## amorphous silicon aluminum tantalum oxide (Al/(Si+Al+Ta) = 0.31, Ta/(Si+Al+Ta) = 0.22)
an ML model of a learned potential results
density: 3.48 g/cm³

## Li4CuAgSb2 (I-42d)
ML-r2SCAN+rVV10 results
shear modulus: 33.8 GPa

## tetragonal Ni2PtZn4 (I4/mmm, No. 139)
ML-r2SCAN results
shear modulus: 58 GPa

## BaTi0.5Sn0.5O3/KTaO3 heterojunction grown on LaScO3(001)
an ML model of a dielectric-dependent hybrid + SOC results
remark: this method failed a lab check
electron barrier from the first layer into the second: -1.02 eV

## corundum-type Mg4Nb2O9
ML-r2SCAN results
remark: without LO-TO splitting
highest zone-center phonon frequency: 799 cm-1

## RbTa2NbO8 (P21/c)
ML-r2SCAN results
shear modulus: 36.7 GPa

## amorphous hafnium aluminum indium oxide (Al/(Hf+Al+In) = 0.29, In/(Hf+Al+In) = 0.17)
ML-r2SCAN+rVV10 results
remark: a learned potential made the glass
formation energy: -3.29 eV/atom

## fischesserite (Ag3AuSe2), neutral Ag vacancy, Ag-rich regime
ML-r2SCAN+rVV10 results
formation energy: 0.45 eV